Approximate values from a learned model for known or invented materials

1. copper containing dissolved tin at 800 kelvin: ML-r2SCAN free energy of segregation to grain boundaries -0.60 eV
2. P4O5(AsO4)2 (P1): ML-r2SCAN hole mass 4.4 m_e
3. intermetallic CsSnBi (#44), temperature: 300: ML-r2SCAN mean lattice thermal conductivity with one isotope of each element at 300 K by the Boltzmann equation in r2SCAN 0.240 W/(m K)
4. intermetallic Dy2Cu12Zn5 (#166), (11-20) slab: an ML model of the study of adsorption in HSE06 (starting from r2SCAN+rVV10's structures) adsorption energy of CO by HSE06 -1.48 eV
5. SrZn2N2 (I4/mcm), Zn vacancy: ML-HSE06 (remark: further charges may be stable) transition level above valence band (0/-1) 0.53 eV
6. strontium molybdenum nitride Sr5Mo2N7 (#2), N-site C: ML-r2SCAN with HSE06 band edges (remark: further charges may be stable) transition level above valence band (0/-1) 0.94 eV
7. film of CrB-type TaB(010) on tetragonal BaTiO3(100): ML-r2SCAN+rVV10 (remark: this method failed a lab check) work of separation 3.40 J/m²
8. amorphous Al0.9Nd0.1O1.5 on GaN: ML-r2SCAN with hybrid band edges (remark: a learned potential made the glass; this method failed a lab check; 4f levels left out) electron barrier 2.48 eV
9. amorphous AlSiLaOx (Al:Si:La = 62:25:13): ML-r2SCAN+rVV10 (remark: a learned potential made the glass) formation energy -3.23 eV/atom
10. Ba2YInS5 (Cmc21): ML-r2SCAN mean lattice thermal conductivity with one isotope of each element at 300 K by the Boltzmann equation in r2SCAN 2.11 W/(m K)
11. thallium copper selenide TlCuSe4 (#14): ML-r2SCAN mean linear thermal expansion at 300 K 21.7 ppm/K
12. intermetallic V3GaNiPt9 (#122): ML-r2SCAN formation energy -0.52 eV/atom
13. sodium vanadium selenide NaVSe5 (#2): ML-r2SCANh predicted band gap 1.30 eV
14. praseodymium ruthenium silicide PrRu2Si2 (#139): ML-r2SCAN (remark: 4f levels left out) predicted band gap 0.00 eV
15. Sc2SiGeMoSe10 (#14): ML-r2SCAN+rVV10 predicted band gap 0.54 eV
16. mercury copper oxide HgCu7O8 (#8): ML-r2SCAN predicted band gap 0.39 eV
17. BiB7 (Imma), neutral Bi vacancy, Bi-rich: ML-r2SCAN formation energy 1.85 eV
18. BaAs2O6 (#162), (0001) slab, from the bulk band edges: ML-HSE06 ionization potential 4.77 eV
19. yttrium gallium telluride Y2GaTe (#63): ML-r2SCAN, quasi-harmonic to first order mean linear thermal expansion at 300 K by r2SCAN 12.1 10⁻⁶/K
20. tetragonal Cs2HgO2(101) grown on rhombohedral Ba3Nb2O8(01-12): ML-r2SCAN+rVV10 with HSE06 band edges valence offset (film less substrate) 1.87 eV
21. tin(IV) iodate (Sn(IO3)4) (#2): ML-r2SCAN+rVV10, without spin-orbit coupling, over all directions electron effective mass 1.06 m_e
22. AuZn on top of β-Ga2O3(100): ML-r2SCAN with HSE06 band edges (remark: this method failed a lab check) electron barrier 0.45 eV
23. Pb(001) on top of S-terminated Ti2SC(0001) (211 MAX type): ML-r2SCAN+rVV10 (remark: this method failed a lab check) work of separation 0.99 J/m²
24. Ni5Al6O14 (P-1): ML-r2SCAN predicted band gap 2.31 eV
25. zirconium nickel silicide Zr3Ni6Si2 (#229), (321) slab: ML-BEEF-vdW, on RPBE's structures adsorption energy of H by BEEF-vdW -0.98 eV
26. yttrium gallium zirconium nitride Y4GaZrN4 (#194), (10-18) slab: ML-r2SCAN+rVV10 work function 2.81 eV
27. pyrochlore La2Sn2O7(100) contacted by CrB-type TaB(010): ML-r2SCAN+rVV10 with HSE06 band edges (remark: this method failed a lab check) electron barrier 0.38 eV
28. CuIn3P2Se2 (#115): ML-r2SCAN static dielectric constant 13.8
29. InSe(0001) (P63/mmc) contacted by cubic Ir(111): ML-r2SCAN+rVV10 with HSE06 band edges (remark: this method failed a lab check) electron barrier 0.05 eV
30. intermetallic MoFe3 (#194): ML-r2SCAN resistivity at 300 K 39.1 μΩ cm
31. orthorhombic Bi2TeO6(010) grown on cubic Ge(110): ML-r2SCAN+rVV10 with HSE06 band edges valence offset (film less substrate) -2.48 eV
32. Mo3Ge2N (#213), (111) slab: ML-r2SCAN surface energy 1.48 J/m2